Machine-learning estimates, not calculations

Calculations on an Ag2BaSnSe4(010)/hexagonal CdSe(10-10) junction with surrogate r2SCAN+rVV10 yield a work of interfacial separation of 0.43 J/m².
Calculations on R-3 MnTiO3(01-12) on F-43m GaP(110) with surrogate r2SCAN+rVV10 yield a work of interfacial separation of 0.66 J/m².
Calculations on a ScSe(100)/AgBr(100) junction with surrogate r2SCAN+rVV10 (remark: this method failed a lab check: work of separation) yield a work of interfacial separation of 0.53 J/m².
With surrogate r2SCAN+rVV10, we obtain for a CuAu3(100)/Co2MnSi(111) junction a work of interfacial separation of 3.34 J/m².
With surrogate r2SCAN+rVV10, we obtain for Pmn21 Ag3PS4(010) on Pc Ag2ZnSiS4(010) a work of interfacial separation of 0.67 J/m².
With surrogate r2SCAN+rVV10, we obtain for the Pd(111)/MgF2(101) interface (remark: this method failed a lab check: a work of adhesion's change between two substrates) a work of separation (WoS) of 0.61 J/m².
Calculations on a TiSe(10-10)/RbTbSe2(10-11) junction with surrogate r2SCAN+rVV10 (remark: this method failed a lab check: work of separation) yield a work of interfacial separation of 0.4 J/m².
Calculations on a NdRhO3(100)/SrCN2(01-12) junction with surrogate r2SCAN+rVV10 yield a work of interfacial separation of 1.56 J/m².